Estimated by a model fitted to DFT

[ML-HSE06] baddeleyite-type HfO2, Na occupying one Hf site paired with Al occupying one Hf site at nearest-neighbour distance: binding energy (positive if they attract) (Al_Hf(-1) + Na_Hf(-3) → Al_Hf–Na_Hf(-4)) = -0.1 eV
[ML-estimated HSE06] α-Al2O3, Cl_i-O_i pair (remark: shallow levels aren't counted): position of the +2/+1 level above the VBM = 0.89 eV